Learned estimates of DFT results for real and hypothetical materials (not first-principles results).

1. a-Si₂₂.₁Sr₁₂.₆Sc₃.₄O₆₁.₉: ML-r2SCAN (remark: a learned potential made the glass) ΔEf -3.15 eV/atom
2. cubic HoHg(111)/orthorhombic ZrGe(010) interface: ML-r2SCAN+rVV10 (remark: this method failed a lab check) work of separation 2.45 J/m^2
3. a-Si₂₆.₈Y₇.₇La₂.₂O₅₃.₂N₁₀.₁: ML-r2SCAN (remark: a learned potential made the glass) predicted electronic gap counting tail states 3.79 eV
4. tetragonal Mo₅Si₃(100)/rhombohedral RbSmS₂(101̄4) contact: ML-r2SCAN+rVV10 with HSE06 band edges (remark: this method failed a lab check; 4f levels left out) φBn 0.61 eV
5. ordered Ga₀.₅Al₀.₅P (P4̄m2, #115): ML-HSE06, on the structure from r2SCAN+rVV10 ion-clamped dielectric constant from the HSE06 hybrid functional 8.1
6. Cr3Be on amorphous ZrO2: ML-r2SCAN (remark: a learned potential made the glass) W_sep (unrelaxed) 3.21 J/m^2
7. amorphous germanium-silicon-sulfur (16 at.% Ge, 12 at.% Si and 72 at.% S): an ML model of a learned potential mass density 1.98 g/cm3
8. W(110) deposited on V-ended SrVO₃(001) (cubic perovskite type): ML-r2SCAN+rVV10 (remark: this method failed a lab check) work of separation 3.30 J/m^2
9. Y₄SBrCl₃O₃ (P1̄, #2), oxygen on the chlorine site: ML-DD-RSH-CAM (remark: further charges may be stable) (1-/0) thermodynamic transition level above the valence band edge 2.00 eV
10. ScAu on Ge(001): ML-r2SCAN interfacial energy 0.16 J/m^2
11. Ag3Se2Si3P6 (I-43m), P vacancy: ML-r2SCAN with HSE06 band edges (remark: further charges may be stable) (1-/0) thermodynamic transition level above the valence band edge 0.31 eV
12. fcc Rh, dilute solid solution of zirconium: ML-r2SCAN heat of solution with respect to the pure elemental solute -2.34 eV
13. Zr₄Sb₂O₁₁ (C2/c, #15): ML-r2SCAN bulk elastic modulus 113 GPa
14. NaYMo2O8 (P21/m): ML-r2SCAN ε(0) 10.4
15. Re(0001) deposited on CaWO₄(001) (scheelite type): ML-r2SCAN+rVV10 with HSE06 band edges φBn 1.38 eV
16. Mg₉Zn₂O₁₁HF (P2/m, #10), (110) facet: ML-r2SCAN+rVV10 E_surf 1.29 J/m^2